Output of a DFT surrogate

We ran ML-r2SCAN+U on NiAu2TiO6 (nickel gold titanium oxide) (C2/c) and found that its energy separation to the next conduction band of the same spin is 0.06 eV.
We ran ML-DFT-r2SCAN on KNiPO4 (P21) and found that its energy separation to the next conduction band of the same spin is 0.01 eV.
When OsYCaRb2Br12 (P-1) is calculated with ML-r2SCAN+rVV10, the energy separation to the next conduction band of the same spin is 0.07 eV.
When Gd(HF2)F2 (Cmcm) is calculated with ML-DFT-r2SCAN, the energy separation to the next conduction band of the same spin is 0.00 eV.
When BaNiO2 (P3121) is calculated with ML-r2SCAN+U, the energy separation to the next conduction band of the same spin is 0.02 eV.
When NaRhMnO4 (sodium rhodium manganese oxide) (Imma) is calculated with ML-DFT-r2SCAN, the energy separation to the next conduction band of the same spin is 0.09 eV.
When Sr6AlCr3O14 (strontium aluminum chromium oxide) (C2) is calculated with ML-r2SCAN+U, the energy separation to the next conduction band of the same spin is 0.04 eV.
When GaRhMoO6 (gallium rhodium molybdenum oxide) (P42nm) is calculated with ML-r2SCAN+U, the energy separation to the next conduction band of the same spin is 0.14 eV.